# Surrogate-model predictions for real and hypothetical materials (not simulated directly)

| compound | symmetry | functional | remark | result |
|---|---|---|---|---|
| In0.5Ga0.5P/In0.3125Al0.6875As on InP(001) | - | ML-HSE06 + spin-orbit coupling | this method failed a lab check | valence band offset (In₀.₅Ga₀.₅P relative to In₀.₃₁₂₅Al₀.₆₈₇₅As) 0.04 eV |
| RbK₂ZrF₇ | Cm, #8 | ML-r²SCAN | - | high-frequency relative permittivity 2.00 |
| monolayer WSSe (Se side down) supported on NbN(100) | - | ML-r²SCAN+rVV10 with HSE06 band edges | this method failed a lab check | n-type barrier height 0.35 eV |
| Rb₄AuBrCl₂ | P2/m, #10 | ML-r²SCAN+rVV10 | - | average electron effective mass 0.69 mₑ |
| interface between TaTe₂ and β-Ga₂O₃(010) | - | ML-r²SCAN with HSE06 band edges | this method failed a lab check | n-type barrier height 0.62 eV |
| Y₃Ba in contact with a-ZrO₂, with 7 interfacial O atoms per nm² | - | ML-r²SCAN | a learned potential made the glass | ideal work of separation with unrelaxed surfaces 3.82 J m-2 |
| EuPtHg | Pnma | ML-r²SCAN | - | estimated bandgap 0.00 eV |
| InₓGa₁₋ₓAs (x = 0.25)/AlAs₁₋ₓPₓ (x = 0.375) heterostructure, pseudomorphic on GaAs(001) | - | ML-HSE06 + spin-orbit coupling | this method failed a lab check | conduction band offset (AlAs₀.₆₂₅P₀.₃₇₅ relative to In₀.₂₅Ga₀.₇₅As) 0.17 eV |